Formula  Space group  Method  Remark  Estimated bandgap energy [eV]
C24H20N2O10Pb2  P-1  ML-HSE06  -  3.96
C6H9ClN2  P-1  ML-HSE06  -  4.46
Lu3O9ScY2  Pnma  ML-HSE06  -  5.46
Li6O11Ti4  R3  ML-HSE06  -  4.70
AtBrLi2  P3m1  ML-HSE06  -  4.07
Cs3CuLi2S2Se  Pmma  ML-HSE06  -  2.69
Cd3Mg8NiTe12  P1  ML-DD-RSH-CAM with spin-orbit coupling  -  2.21
Ag4O5W  P-1  ML-DD-RSH-CAM with spin-orbit coupling  -  2.57
Cd4CuN16Sn8Zn3  I-4  ML-HSE06  -  0.05
samarium gallium garnet (Sm3Ga5O12)  -  ML-GW (G0W0@r2SCAN)  4f levels left out  5.85
C13H18BrNO2  P-1  ML-DD-RSH-CAM with spin-orbit coupling  -  6.25
As31In31RaS  R3m  ML-HSE06  -  0.40
Al7Cu4FeGd6O27  P-3m1  ML-HSE06  -  1.94
C8Cl9FO2  Cmc21  ML-HSE06  -  4.72
Ag2PS8Tl4V  P1  ML-HSE06  -  1.70
S5Sb4Se  Pmn21  ML-DD-r2SCANH with spin-orbit coupling  -  1.50
Li2VTe2  R-3m  ML-HSE06+D3  -  2.45
Ag2AlBr5  C2/c  ML-HSE06  -  3.34
AgDyS4  P4/nbm  ML-HSE06  4f levels left out  1.59
As4Ga3K3  Pnna  ML-G0W0 with spin-orbit coupling  -  1.63
LiNbO4Pt  P4322  ML-HSE06  -  2.74
RbCaHfAgF8  Imm2  an ML model of an optimally tuned hybrid with spin-orbit coupling  -  8.03
Ca15Ti16SnO48  R3  ML-HSE06  -  2.63
F5K2Ni  P4/mmm  ML-HSE06  -  3.72
Cs2HgSe4Sn  P-1  ML-HSE06  -  2.45
BiO6Sc3  P21/m  ML-HSE06  -  3.93
NiO32Sc15Zn8  C2/m  ML-PBE0  -  3.42
C20H19N  P-1  ML-HSE06  -  3.62
Mg2PSe  R3m  ML-HSE06  -  1.22
FrLiO21Si10  P2/c  ML-HSE06  -  6.68
Li5GdMo4O16  I41/a  ML-HSE06  -  5.32
CaN  P-62m  ML-HSE06+D3  -  1.59